Machine-learned estimates follow: all values approximate what the named method would give, and none is a calculation or measurement. Some random noise has been added.

The ML-hybrid DFT (HSE06) result for the binding energy (positive if they attract) (between neutral defects) of oxygen in an interstitial position complexed with oxygen in an interstitial position in wurtzite GaN (P63mc) is 1.1 eV.
When the Ba_La-Cr_i complex in hexagonal lanthanum sesquioxide (P-3m1) is treated with ML-hybrid DFT (HSE06), the binding energy Eb (neutral defects, energy released on pairing) is 4.4 eV.
ML-hybrid DFT (HSE06) predicts the binding energy E$_{b}$ (isolated defects minus complex) for neutral defects for a vacancy of Ga next to Ba on Ga's site in β-Ga2O3 (C2/m) to be about 3.0 eV.
In this work, the binding energy (positive if they attract) (between neutral defects) for the Sb-Mn pair (Sb_{As}–Mnᵢ) in zinc-blende BAs at the ML-hybrid DFT (HSE06) level is 0.6 eV.
In the ML-hybrid DFT (HSE06) description of a vacancy of B next to Br on N's site in BN (F-43m), the complex binding energy (energy cost of separating the pair) for neutral pair from neutral constituents is 8.8 eV.
For reference, the ML-hybrid DFT (HSE06) Eb (neutral pair from neutral constituents, positive means attraction) for the Ti-As pair (Ti_{Al}–As_{O}) in θ-Al2O3 (C2/m) is 4.28 eV.
Here the binding energy (positive if they attract) (between neutral defects) for the (Cu<sub>i</sub>–C<sub>i</sub>) defect complex in θ-Al<sub>2</sub>O<sub>3</sub> (#12) is given by ML-hybrid DFT (HSE06) as about 3.3 eV.
As for a pair made of substitutional Sn on the Cd site and interstitial Cu in zinc-blende CdTe, the association energy for neutral pair from neutral constituents (energy released on pairing) with ML-hybrid DFT (HSE06) comes out at about 0.7 eV.
In the case of a Sn dopant on an Y site complexed with a vacancy on the Y sublattice in cubic yttrium(III) oxide (Ia-3, No. 206), the binding energy E<sub>b</sub> (positive means attraction) for neutral pair from neutral constituents from ML-hybrid DFT (HSE06) is 4.0 eV.
With the ML-hybrid DFT (HSE06) functional, the pair stabilization energy (energy saved by combining two neutral defects into a neutral complex) for a pair of adjacent defects in 1L MoS2 comprising an added Sc atom on top of the layer and substitutional W on the Mo site works out to 1.6 eV.
Question: For a S–Zn defect pair (S_i–Zn_i) in cuprite (Cu2O), what is the association energy (neutral pair from neutral constituents, positive = bound) in ML-hybrid DFT (HSE06)? Answer: 3.0 eV.
According to ML-hybrid DFT (HSE06), the binding energy (positive if they attract) (between neutral defects) for an interstitial Zr atom complexed with a substitutional Cu impurity at the Si site in HfO4Si (I41/amd, #141) equals about 10.2 eV.
The value we adopt for the ML-hybrid DFT (HSE06) binding energy (cost of moving the two defects far apart, all species neutral) of the Li adatom and Sn on the Te sublattice on neighbouring sites in 1L MoTe2 is about 1.95 eV.
The ML-hybrid DFT (HSE06) value of the pair binding energy (positive = bound) for neutral pair from neutral constituents for the C_i-C_Hf complex in ferroelectric orthorhombic HfO2 is 3.54 eV.
Within the ML-hybrid DFT (HSE06) approximation, the Eb (neutral defects, > 0 is attractive) for an arsenic vacancy neighboring a sulfur interstitial defect in AlAs (aluminium arsenide) takes the value about 5.8 eV.
The table lists the ML-hybrid DFT (HSE06) binding energy (positive if they attract) (between neutral defects) for the complex formed by a Li-on-Hf substitution and a C-on-O substitution in ferroelectric orthorhombic HfO2 as about 4.24 eV.
